Predictions of a model fitted to DFT for real and hypothetical materials (not calculations).

At the ML-r²SCAN+rVV10 shifted to the HSE06 gap level, Ce2Cl3F9Na4 [#111] shows an ideal PCE at 0.5 μm absorber thickness (direct transitions only) of 3 %.

At the ML-r2SCAN level, Np2Ag [I4/mcm] shows a bulk-to-shear modulus ratio of 2.6.

At the ML-r²SCAN and HSE06 level, Gd2O5Zn2 [#166] shows an IR intensity summed over all modes of 6046 km/mol.

According to ML-r²SCAN shifted to the HSE06 gap, Ni2S6Sc2Sn [#12] has a 589 nm absorption coefficient due to k-conserving transitions of 18 per μm.

At the ML-r2SCAN level, AgNiZr [#107] shows a Poisson's ratio of 0.34.

According to ML-r²SCAN+U+rVV10, C2H12Fe2Y2O10P2 [#14] has a bulk-to-shear modulus ratio of 2.2.

According to ML-r2SCAN, AlCu4Ga [#12] has a best-axis ρλ of 8 ×10⁻¹⁶ Ω m².

At the ML-r²SCAN+rVV10 level, I6Na2Po [#87] shows a mh* (ab plane) of 2.6 m₀.

According to ML-r2SCAN, CrIn4Zn [#51] has a square root of the mean-square Fermi velocity of 6.1 ×10⁵ m/s.

At the ML-r2SCAN level, BaSi2Al2O8 [Pnma] shows a single-crystal elastic constant C12 of 51 GPa.

At the ML-r2SCAN level, neutral V_Se in Ag2Hf3Se7 [#173] shows a ΔM_tot per vacancy of 0.00 μ_B.

According to ML-r2SCAN, AlMgRbSb2 [#12] has an infrared intensity IIR of the strongest IR-active phonon of 342 km/mol.

At the ML-r²SCAN shifted to the HSE06 gap level, Na4Np3PuS8 [#166] shows a no(589 nm) of 2.9.

At the ML-r2SCAN level, Ca3PdAu8 [R3m] shows an ωp,min of 4.3 eV.

According to ML-r2SCAN, Rb3PtH5 [P4/mbm] has a hole effective mass along c of 0.9 m₀.

According to ML-r2SCAN, RbLu3TiN5 [P3m1] has a magnetic moment per atom of 0.01 μB per atom.

According to ML-r²SCAN+rVV10, Na3Se8Y3Zr [#166] has a mh* (ab plane) of 0.5 m₀.

At the ML-r²SCAN+U shifted to the HSE06 gap level, As2CoO7Sb [#1] shows a static refractive index n(0) of 1.9.

At the ML-r²SCAN shifted to the HSE06 gap level, Bi2(SeO4)3 [R-3c] shows a 589 nm absorption coefficient due to k-conserving transitions of 0 per μm.

At the ML-r2SCAN level, Al2CaCo4Cu4Si [#10] shows a single-crystal elastic constant C44 of 62 GPa.

At the ML-r²SCAN+rVV10 level, amorphous Si52Co48 oxynitride with 48% N (remark: a learned potential made the glass) shows a cation coordination number (mean) of 4.3.

According to ML-r²SCAN+U, NiO12P3SrTi [#161] has a DOS spin polarization at EF of 99 %.

According to ML-r2SCAN, In15LaSc4 [#123] has an intensity reflection coefficient at 550 nm of 70 %.

According to ML-r2SCAN, Al7Cu3W3Zr2 [#156] has a single-crystal elastic constant C33 of 304 GPa.

At the ML-r²SCAN+U level, GeMnO4 [#26] shows a magnetic polarization J of 0.00 T.

At the ML-r2SCAN level, Nb3Y2Rh [P4/mmm] shows an imaginary part of the interband dielectric function at 1.25 eV of 39.

At the ML-r²SCAN+SOC level, S16Se13Sn2W8 [#2] shows a VB spin-splitting coefficient α of 0.000 eV Å.

According to ML-r2SCAN, Ca4O5 [#87] has a vt of 4.4 km s⁻¹.

At the ML-HSE06 level, La2GeO4S [Pbcm] shows a predicted smallest direct band-gap energy Eg,dir of 3.8 eV.

According to ML-r²SCAN+rVV10, Cl4IRb [#9] has an electron effective mass for density of states calculations of 4 m₀.

At the ML-HSE06 level, La2AsH3 [C2/m] shows a predicted smallest direct band-gap energy Eg,dir of 1.6 eV.

At the ML-r2SCAN level, As3Cu5HfLiSn [#139] shows an average interband dielectric loss factor ε″ over the 800–2500 nm band of 23.